Learned estimates of DFT results for known or invented materials (not calculations)

crystal	symmetry	case	functional	remark	result
NaCl(110)/AlGaN2(010) [wurtzite (10-10)] junction	-	-	ML-r²SCAN+rVV10	this method failed a lab check	work of separation 0.76 J/m2
ZnTe(100)/ZnO(11-20) interface	-	-	ML-r²SCAN+rVV10 with HSE06 band edges	-	ΔE_v (ZnTe relative to ZnO) 1.80 eV
GaSbO3	R3m	O vacancy	ML-r²SCAN with HSE06 band edges	further charges may be stable	(-/0) acceptor level above the valence band 3.71 eV
ordered PdTe1.75Se0.25	R3	-	ML-HSE06 hybrid DFT	-	predicted energy gap 0.00 eV
Co2MnSn	Fm-3m	(311) surface	ML-r2SCAN meta-GGA	-	electron work function 4.13 eV
AlGe2Sb	P1	C on Sb's site	ML-HSE06 hybrid DFT	further charges may be stable	(-/0) acceptor level above the valence band 0.03 eV
MnAs7Te12	R-3	neutral As vacancy, As-rich	ML-r²SCAN+rVV10	-	formation enthalpy 0.67 eV
Sr2MgBeP2Se	R3m	-	ML-HSE06 hybrid DFT	-	predicted energy gap 1.82 eV
P20S3	Pc	-	ML-r²SCAN+rVV10	-	hole mass 1.38 m₀
a-Ta0.85Hf0.15O2.425	-	-	ML-r2SCAN meta-GGA	a learned potential made the glass	dielectric constant κ (static) 18.7
V4Cd6Si8NiO29	C2/c	-	ML-r²SCAN+U	-	electron effective mass m* 23.1 m₀
BeGe3As12S25	R3m	N atom occupying a S lattice site	ML-HSE06 hybrid DFT	further charges may be stable	(-/0) acceptor level above the valence band 0.19 eV
Sn3Y2La4As3	P21/m	-	ML-r2SCAN meta-GGA	-	Drude plasma energy ħΩ_p 2.11 eV
SiO2/HfO2 (amorphous, oxide dipole layer with P/Ce = 75/25)	-	-	ML-r2SCAN meta-GGA	a learned potential made the glass; this method failed a lab check; the HfO2 is largely crystalline	ΔV_th -0.635 V
Nb5Te2	Iba2	-	ML-r2SCAN meta-GGA	-	formation energy from the elements -0.22 eV per atom
Li6BIO7	Cmmm	-	ML-HSE06 hybrid DFT	-	predicted energy gap 4.16 eV
RhY2Ge2	P4/mbm	-	ML-r2SCAN meta-GGA	-	Drude plasma energy ħΩ_p 3.08 eV
SiGe(110)/TiSi2(001) (Fddd) junction	-	-	ML-r²SCAN+rVV10	this method failed a lab check	work of separation 2.41 J/m2
Pm-3m BaSnO3(110) on C2/c BiO2(001), fit 2	-	-	ML-r²SCAN+rVV10 with HSE06 band edges	-	ΔE_v (BaSnO3 relative to BiO2) -0.17 eV
AlNd4Si	P4/mcc	-	ML-r2SCAN meta-GGA	4f levels left out	predicted energy gap 0.00 eV
Pt6Ni3Co4Sc4 (103)	I4/mmm	-	ML-r2SCAN meta-GGA	-	electron work function 4.07 eV
Si24H24O18Yb2	P-1	-	ML-r²SCAN+rVV10	-	hole mass 10.4 m₀
Ru3FeCe2 (0001)	R-3m	-	ML-GGA-PBEsol	-	surface energy σ 1.69 J/m2
Pnma SrNbO3(010) on Pnma YScO3(100)	-	-	ML-r²SCAN+rVV10	this method failed a lab check	work of separation 2.22 J/m2